# Learned estimates of DFT results

| Crystal | Symmetry | System | Theory | Remark | Result |
|---|---|---|---|---|---|
| CdCr2Te4 | Fd-3m, No. 227 | Cd_{i} migration, ion charge: 2, path: the easiest | ML-r²SCAN+rVV10 on a learned potential's paths | - | E_mig 0.39 eV |
| Bi3Te7 | P-3, No. 147 | - | ML-r²SCAN+rVV10 | - | estimated bandgap energy 0.00 eV |
| Ca2Ga3Al5 | P4/mmm, No. 123 | - | ML-DFT (r2SCAN) | - | formation energy -0.32 eV/atom |
| C14H14VLa3O2 | P-1, No. 2 | - | ML-r²SCAN+rVV10 | - | CBM effective mass 14.8 m0 |
| P63mc AlN(11-20) on Pnma Sb2S3(100) | - | - | ML-r²SCAN+rVV10 | this method failed a lab check | separation work 0.67 J m-2 |
| LiHgBeTe3 | P-3m1, No. 164 | (0001) surface | ML-r²SCAN+rVV10 | - | work function Φ 5.98 eV |
| Cr3CuSn6Au6 | P42/mcm, No. 132 | neutral chromium vacancy (VCr), Cr-rich conditions | ML-DFT (r2SCAN) | - | E_f 0.41 eV |
| amorphous Sn60As28Ta12 oxide | - | - | ML-r²SCAN+rVV10 | a learned potential made the glass | mass density ρ_m 6.03 g/cm³ |
| ZnCdSn2As2P14 | I-4, No. 82 | - | ML-GW (G0W0@r²SCAN) | - | estimated bandgap energy 1.58 eV |
| KRb2Mo9S9 | P-3m1, No. 164 | (01-12) surface | ML-r²SCAN+rVV10 | - | work function Φ 3.83 eV |
| Gd3TmBi4Te12 | R3m, No. 160 | - | ML-r²SCAN+rVV10 | without LO-TO splitting | highest phonon wavenumber at q = 0 (without LO–TO splitting) 161 cm⁻¹ |
| PdCuAg4 | C2/m, No. 12 | - | ML-DFT (r2SCAN) | - | ħω_p 7.41 eV |
| WGe2O6 | C2/c, No. 15 | (111) surface, from the bulk band edges | ML-hybrid DFT (HSE06) | - | ionisation energy 6.39 eV |
| BaMg2Sc8In7 | C2, No. 5 | (100) surface | ML-DFT (r2SCAN) | - | surface formation energy 0.94 J m-2 |
| CsSr2BiO5 | Immm, No. 71 | - | ML-DFT (r2SCAN) | - | estimated bandgap energy 1.92 eV |
| HfRu(110) (Pm-3m) on Bi(0001) (R-3m) | - | - | ML-r²SCAN+rVV10 | this method failed a lab check | separation work 1.73 J m-2 |